Machine-learning estimates, not calculations

crystal	method	remark	ideal work of separation [J/m^2]
R-3m KHoS2(10-11) on R-3m NiCl2(0001)	surrogate r2SCAN+rVV10	-	0.22
Ni(100)/AgCd$_{2}$GaS$_{4}$(100)	surrogate r2SCAN+rVV10	this method failed a lab check: work of separation	2.7
Sr$_{2}$Ru$_{3}$O$_{10}$(10$\bar{1}$)/SrSnO$_{3}$(010)	surrogate r2SCAN+rVV10	this method failed a lab check: work of separation	1.87
Cd(0001) on Bi2O3(010) (bismite structure)	surrogate r2SCAN+rVV10	this method failed a lab check: a work of adhesion's change between two substrates	0.47
Fd-3m Ti2C(100) on P42/mnm RuO2(110)	surrogate r2SCAN+rVV10	-	6.81
fcc Co(111)/InPS$_{4}$(100)	surrogate r2SCAN+rVV10	this method failed a lab check: work of separation	1.76
P63/mcm Ti5Si3(10-10) on P4/mbm Hf3Si2(110)	surrogate r2SCAN+rVV10	-	4.14
CuAu(101) on Sr-ended SrZrO3(010) (orthorhombic perovskite structure)	surrogate r2SCAN+rVV10	this method failed a lab check: a work of adhesion's change between two substrates	0.93
LaMg$_{3}$(111)/Ir(110)	surrogate r2SCAN+rVV10	-	4.45
InSe(0001) [P6$_{3}$/mmc]/BaTe$_{2}$(112)	surrogate r2SCAN+rVV10	-	0.31
Im-3m W(110) on P63/mmc NiSb(10-11)	surrogate r2SCAN+rVV10	-	3.64
WB$_{2}$(0001)/YB$_{12}$(111)	surrogate r2SCAN+rVV10	-	8.67
Im-3m Nb(110) on P42/mnm CrO2(100)	surrogate r2SCAN+rVV10	-	3.7
Im-3m Fe(100) on C2/m TiO(201)	surrogate r2SCAN+rVV10	-	3.38
Pnma PdGe(101) on Im-3m Li(100)	surrogate r2SCAN+rVV10	-	2.06
MoP(10$\bar{1}$0)/YCu$_{5}$(10$\bar{1}$0)	surrogate r2SCAN+rVV10	-	3.34